# Machine-learning estimates for possibly hypothetical materials (not first-principles results)

Compound; Symmetry; Method; C12 [GPa]
Ti4InC2S; I-4m2; ML-DFT-r2SCAN; 83
rhombohedral La₂Y₅In₆Sn₂Rh; R-3m; ML-DFT-r2SCAN; 45
triclinic Zn₂CdCuPd₂O₈; P-1; ML-r2SCAN+U; 120
Hf2Zr6Pd3Ag; P4/mmm; ML-DFT-r2SCAN; 81
rhombohedral GeMo₃; R-3m; ML-DFT-r2SCAN; 166
orthorhombic HfNb₂Tc; Immm; ML-DFT-r2SCAN; 123
tetragonal BaSrZn₂F₈; I-4; ML-DFT-r2SCAN; 52
BaIn; Cmcm; ML-DFT-r2SCAN; 13
Y6Ni5Ta; Cmmm; ML-DFT-r2SCAN; 60
rhombohedral CaNi₁₂B₆; R-3m; ML-DFT-r2SCAN; 136
rhombohedral Sr₂PtCo; R3m; ML-r2SCAN+rVV10; 37
rhombohedral CaAg₂W₉; R-3m; ML-DFT-r2SCAN; 158
trigonal Hf₁₅V₅As₁₀C₆N₄; P3m1; ML-DFT-r2SCAN; 101
Nd3Ir3Pd3Pb2O20; P-31c; ML-DFT-r2SCAN; 111
orthorhombic Sr₃La₅; Cmcm; ML-DFT-r2SCAN; 11
rhombohedral Ca₂In₂Te₃; R-3m; ML-r2SCAN+rVV10 and r2SCAN; 18
LiAcNH; P4/nmm; ML-r2SCAN+rVV10; 41
Np3VBr12; I41/acd; ML-r2SCAN+U+rVV10; 17
cubic PdAg₄F₁₂; Im-3m; ML-DFT-r2SCAN; 48
monoclinic Ba₂Ac₃Mg₂Cr₃O₁₂; P2₁/c; ML-r2SCAN+U; 88
rhombohedral HfNb₂Co₉; R-3m; ML-DFT-r2SCAN; 164
cubic HgSc₆Se₈; Fm-3m; ML-DFT-r2SCAN; 28
AgWNbO6; P-31c; ML-DFT-r2SCAN; 125
orthorhombic SrAlGaSe₄; Imma; ML-DFT-r2SCAN; 27
Hf2Ni2P3; C2/m; ML-DFT-r2SCAN; 106
orthorhombic Ag₂NiF₄; Pbam; ML-DFT-r2SCAN; 71
monoclinic SrZn₂CrFeF₁₁; C2; ML-r2SCAN+U; 62
orthorhombic RbLi₆(AlO₃)₂F; Pnma; ML-DFT-r2SCAN; 40
tetragonal Al₆In₃H₁₀C₂₄Cl₃₁; I4₁22; ML-r2SCAN+rVV10; 11
hexagonal VMnSi; P-62m; ML-DFT-r2SCAN; 54
trigonal ZnGaGeF; P3m1; ML-DFT-r2SCAN; 50
rhombohedral ZnHfSbP; R3m; ML-DFT-r2SCAN; 57